Surrogate-model predictions

Within ML-estimated HSE06, the V_Hf-O_i complex in ferroelectric orthorhombic HfO2 (remark: shallow levels aren't counted) is found to have a ε(-4/-6) − E_V of 3.1 eV.